Values estimated by a neural network for real and hypothetical materials (not simulated directly).

Crystal, Space group, Case, Method, Remark, Result
HgS3Te, "R3c, #161", -, ML-r²SCAN, -, ε_elec from r2SCAN 9.0
Ag2Ga2TeSe3, C2, "Si on Ga's site, in the growth that favours it most", ML-r²SCAN+rVV10 with HSE06 band edges, further charges may be stable, formation energy with the Fermi level at midgap 0.53 eV